Output of a DFT surrogate (not calculations)

ML-r²SCAN+rVV10 gives P4/mmm K2PtCl4(201) on Fd-3m LuRh2(100), fit 3 (remark: this method failed a lab check) a work of separation of 1.69 J/m².

ML-r²SCAN+rVV10 predicts that Im-3m Ta(100) on F-43m InAs(110) (remark: this method failed a lab check) has a work of separation of 2.79 J/m².

ML-r²SCAN+rVV10 predicts that Fe$_3$Al$_2$Si$_4$ (010)/body-centered cubic W (110) (remark: this method failed a lab check) has a work of separation of 4.63 J/m².

ML-r²SCAN+rVV10 gives NaMgF$_3$ (010)/Ca$_2$SnO$_4$ (010) (remark: this method failed a lab check) a work of separation of 1.44 J/m².